Estimated by a model fitted to DFT

Task: estimate the ML-estimated r2SCAN+rVV10 result for the V3Sn(110)/NbRh3(111) interface.
Answer: interfacial work of separation 5.1 J/m²

Q: What does ML-estimated r2SCAN+rVV10 give for the ZrRh3(111)/Ti2O(01-11) interface?
A: The interfacial work of separation is 4 J/m².

Q: What does ML-estimated r2SCAN+rVV10 give for the LaCd(110)/ZrSe3(001) interface (remark: this method failed a lab check: work of separation)?
A: The interfacial work of separation is 2 J/m².

Q: What does ML-estimated r2SCAN+rVV10 give for the TiN(100)/AgGaTe2(110) interface (remark: this method failed a lab check: work of separation)?
A: The interfacial work of separation is 0.7 J/m².

Task: estimate the ML-estimated r2SCAN+rVV10 result for a Zn(0001) coating on LaPO4(001) (monazite type) (remark: this method failed a lab check: a work of adhesion's change between two substrates).
Answer: interfacial work of separation 0.4 J/m²

Q: What does ML-estimated r2SCAN+rVV10 give for the CoAl2O4(111)/InGaN2(010) [wurtzite (10-10)] interface?
A: The interfacial work of separation is 1.7 J/m².

Task: estimate the ML-estimated r2SCAN+rVV10 result for R-3 ZnSnF6(01-12) on P63mc GaN(10-10).
Answer: interfacial work of separation 0.8 J/m²

Q: What does ML-estimated r2SCAN+rVV10 give for P6/mmm YCo5(10-10) on P-6m2 WC(10-10)?
A: The interfacial work of separation is 4.2 J/m².

Task: estimate the ML-estimated r2SCAN+rVV10 result for Sb(0001) on HfO2(001) (baddeleyite structure) (remark: this method failed a lab check: a work of adhesion's change between two substrates).
Answer: interfacial work of separation 0.5 J/m²

Task: estimate the ML-estimated r2SCAN+rVV10 result for the Fe4N(100)/SrMoO4(001) interface (remark: this method failed a lab check: work of separation).
Answer: interfacial work of separation 1.5 J/m²

Task: estimate the ML-estimated r2SCAN+rVV10 result for the CaAg(001)/Ga(100) interface.
Answer: interfacial work of separation 1.8 J/m²

Q: What does ML-estimated r2SCAN+rVV10 give for the NbGa3(112)/Ti2GaC(0001) interface?
A: The interfacial work of separation is 4 J/m².

Task: estimate the ML-estimated r2SCAN+rVV10 result for F-43m BeS(110) on R-3m MgCN2(01-12).
Answer: interfacial work of separation 0.4 J/m²

Task: estimate the ML-estimated r2SCAN+rVV10 result for the NbAu2(10-11)/SmRh(110) interface.
Answer: interfacial work of separation 3.1 J/m²

Task: estimate the ML-estimated r2SCAN+rVV10 result for the Hf(10-10)/SiC(110) [F-43m] interface (remark: this method failed a lab check: work of separation).
Answer: interfacial work of separation 4.5 J/m²

Task: estimate the ML-estimated r2SCAN+rVV10 result for the MoSi2(101)/Pt(110) interface.
Answer: interfacial work of separation 4.7 J/m²

Task: estimate the ML-estimated r2SCAN+rVV10 result for Pm-3m FeCo(110) on Cmcm CaPtO3(010) (remark: this method failed a lab check: work of separation).
Answer: interfacial work of separation 2.9 J/m²

Task: estimate the ML-estimated r2SCAN+rVV10 result for the Pd7Se4(100)/HfSiS(001) interface.
Answer: interfacial work of separation 1.1 J/m²

Q: What does ML-estimated r2SCAN+rVV10 give for the Zr5Te4(110)/ZrB12(100) interface?
A: The interfacial work of separation is 1.9 J/m².

Q: What does ML-estimated r2SCAN+rVV10 give for the Mo3Si(111)/Sn(101) interface?
A: The interfacial work of separation is 3.1 J/m².

Task: estimate the ML-estimated r2SCAN+rVV10 result for Pm-3m TmTl(111) on I4/mmm Ca4P2O(101) (remark: this method failed a lab check: work of separation).
Answer: interfacial work of separation 1.4 J/m²

Task: estimate the ML-estimated r2SCAN+rVV10 result for the tetragonal BaTiO3(110)/CsCl(110) interface.
Answer: interfacial work of separation 0.8 J/m²

Task: estimate the ML-estimated r2SCAN+rVV10 result for the TiRu(100)/Zr9S2(001) interface.
Answer: interfacial work of separation 5.3 J/m²

Task: estimate the ML-estimated r2SCAN+rVV10 result for the Ta3S2(010)/BiAlO3(11-20) interface (remark: this method failed a lab check: work of separation).
Answer: interfacial work of separation 1.2 J/m²